Machine-learning estimates for real and hypothetical materials (not calculations).

Calculations on rhombohedral NiCoMnN3 in R32 with ML-r2SCAN yield an electron-phonon resistivity at 300 K of 46.1 μΩ·cm.
Calculations on orthorhombic FeMn3 in Amm2 with ML-r2SCAN yield an electron-phonon resistivity at 300 K of 50 μΩ·cm.
Calculations on tetragonal MgScLa4 in P4/mmm with ML-PBEsol yield an electron-phonon resistivity at 300 K of 87 μΩ·cm.
Calculations on cubic zirconium monocarbide in Fm-3m with ML-r2SCAN yield an electron-phonon resistivity at 300 K of 18.1 μΩ·cm.
Calculations on hexagonal Tl3Ho5 in P6_3/mcm with ML-PBEsol with spin–orbit coupling yield an electron-phonon resistivity at 300 K of 211 μΩ·cm.
With ML-r2SCAN, we obtain for cubic Co7Ge in Fm-3m an electron-phonon resistivity at 300 K of 15.2 μΩ·cm.
With ML-r2SCAN, we obtain for tetragonal PdSc2Ge2 in P4/mbm an electron-phonon resistivity at 300 K of 49 μΩ·cm.
With ML-r2SCAN, we obtain for orthorhombic Co4VTi in Pmmm an electron-phonon resistivity at 300 K of 32.3 μΩ·cm.
With ML-r2SCAN, we obtain for La6Ti2Mn2GePt8 in I4/mcm an electron-phonon resistivity at 300 K of 126 μΩ·cm.
With ML-r2SCAN, we obtain for tetragonal Hf11Y6N15 in P4_2/mmc an electron-phonon resistivity at 300 K of 32.3 μΩ·cm.
Calculations on HoNi2Ge2 in I4/mmm with ML-PBEsol yield an electron-phonon resistivity at 300 K of 21.0 μΩ·cm.
Calculations on trigonal Pt2ScLaGe2 in P-3m1 with ML-PBEsol yield an electron-phonon resistivity at 300 K of 31.6 μΩ·cm.
With ML-r2SCAN, we obtain for trigonal PdCuTe2 in P-3m1 an electron-phonon resistivity at 300 K of 20.1 μΩ·cm.
Calculations on cubic Co12Y in Fm-3m with ML-r2SCAN yield an electron-phonon resistivity at 300 K of 15.1 μΩ·cm.
With ML-r2SCAN, we obtain for orthorhombic MgCoTe2Ir3 in Cccm an electron-phonon resistivity at 300 K of 65 μΩ·cm.
With ML-PBEsol, we obtain for EuGe2-type strontium digermanide an electron-phonon resistivity at 300 K of 46.1 μΩ·cm.
With ML-PBEsol, we obtain for tetragonal Pd2YbP2 in I4/mmm an electron-phonon resistivity at 300 K of 18.8 μΩ·cm.
With ML-PBEsol with spin–orbit coupling, we obtain for tetragonal hafnium diarsenide in P4/nmm an electron-phonon resistivity at 300 K of 26.4 μΩ·cm.
Calculations on LiSmSi in P-62m with ML-r2SCAN yield an electron-phonon resistivity at 300 K of 88 μΩ·cm.
With ML-r2SCAN, we obtain for Er4Mn2InGe4 in C2/m an electron-phonon resistivity at 300 K of 127 μΩ·cm.
With ML-r2SCAN, we obtain for Ni23B6 in Fm-3m an electron-phonon resistivity at 300 K of 24.8 μΩ·cm.
With ML-PBEsol, we obtain for orthorhombic Rh3Li2B2 in Pbam an electron-phonon resistivity at 300 K of 12.9 μΩ·cm.
Calculations on tetragonal Zr3SnN4 in I4/mmm with ML-r2SCAN yield an electron-phonon resistivity at 300 K of 30.5 μΩ·cm.
Calculations on monoclinic In2Ni4Y2Ca in C2/m with ML-r2SCAN yield an electron-phonon resistivity at 300 K of 33.0 μΩ·cm.
With ML-r2SCAN, we obtain for monoclinic Ti8S3 in C2/m an electron-phonon resistivity at 300 K of 161 μΩ·cm.
Calculations on orthorhombic Pb2CuPd in Cmme with ML-PBEsol yield an electron-phonon resistivity at 300 K of 20.5 μΩ·cm.
Calculations on Zr3PtNi2In3 in P-62m with ML-PBEsol with spin–orbit coupling yield an electron-phonon resistivity at 300 K of 65 μΩ·cm.
With ML-r2SCAN, we obtain for tetragonal Ru4Fe3MnCa4N4 in P4/nmm an electron-phonon resistivity at 300 K of 28.2 μΩ·cm.
With ML-PBEsol with spin–orbit coupling, we obtain for monoclinic Ir2Ca2Ge2B in C2/m an electron-phonon resistivity at 300 K of 36.8 μΩ·cm.
With ML-PBEsol, we obtain for hexagonal Er3PN2 in P6_3/mmc an electron-phonon resistivity at 300 K of 39.9 μΩ·cm.
With ML-r2SCAN, we obtain for orthorhombic AlCa4Te in Pnma an electron-phonon resistivity at 300 K of 85 μΩ·cm.
Calculations on hexagonal Si2LaN in P6_3/mmc with ML-PBEsol yield an electron-phonon resistivity at 300 K of 32.6 μΩ·cm.